Estimates, from a fitted model

# ML-estimated energy gap [eV]; ML-estimated thermal conductivity k [W m⁻¹ K⁻¹]; ML-estimated formation enthalpy [eV/atom]; ML-estimated hardness [gigapascals]; ML-estimated average atomic volume [Å^3]
Rb$_{0.9}$K$_{0.1}$ScS$_{2}$ 3.16, 2.43, -2.01, 2.39, 24.1
Cu$_{6}$NSe$_{5}$Br 1.25, 0.81, -0.12, 1.70, 19.06
TlNiS$_{2}$ 0.80, 1.74, -0.37, 1.38, 20.6
Sb$_{0.67}$Bi$_{0.33}$SeI 1.45, 0.64, -0.31, 0.74, 31.5
La$_{0.25}$Y$_{0.75}$In$_{3}$S$_{6}$ 1.38, 1.00, -1.14, 2.63, 22.3
Cs$_{2}$SnI$_{1.42}$Br$_{4.58}$ 2.16, 0.434, -1.37, 0.69, 38.1
Al$_{4}$Ge$_{2}$H$_{18}$C$_{9}$Se 3.48, 3.02, -0.14, 2.00, 11.75
Cd$_{4}$TbB$_{3}$O$_{10}$ 3.71, 2.18, -2.29, 6.1, 11.92
Ga$_{0.15}$In$_{0.85}$Sb 0.24, 5.4, -0.15, 2.83, 33.3
ClNd₃Se₈Si₂ 2.14, 0.71, -1.53, 3.00, 25.2
Fe$_{2.76}$Co$_{0.24}$As$_{2}$S$_{8}$ 1.04, 2.87, -0.39, 2.03, 20.6
RbAlS$_{2}$ 4.57, 1.66, -1.57, 1.31, 27.2
MgSb2S4 1.68, 1.41, -0.67, 1.15, 24.1
KTaP$_{2}$ 1.23, 4.79, -0.58, 3.79, 27.2
LiMgAs$_{0.63}$Sb$_{0.37}$ 1.20, 4.50, -0.77, 4.16, 21.3
Ga$_{5}$P$_{3}$O$_{3}$ 2.27, 6.5, -1.27, 7.8, 17.28
SmH3N3O6 4.04, 1.33, -0.92, 1.21, 10.98
Ca$_{2}$MnTeO$_{6}$ 2.84, 2.95, -2.44, 7.6, 12.17
Dy$_{2}$SnS$_{5}$ (space group Pbam) 1.53, 1.49, -1.65, 3.76, 20.5
Fe$_{0.48}$Co$_{2.52}$Sn$_{2}$S$_{2}$ (space group R$\bar{3}$m) 0.19, 2.15, -0.38, 6.0, 15.71
NaFe(TeO4)2 2.39, 3.83, -1.40, 6.3, 12.18
AgAl$_{0.04}$Ga$_{0.96}$O$_{2}$ (space group I$\bar{4}$2d) 2.42, 2.50, -1.45, 5.5, 12.93
AlTe$_{0.7}$Se$_{0.3}$ 1.97, 4.93, -0.61, 1.71, 27.2
BaHgSi$_{0.4}$Sn$_{0.6}$S$_{4}$ 2.92, 0.57, -1.10, 1.84, 26.7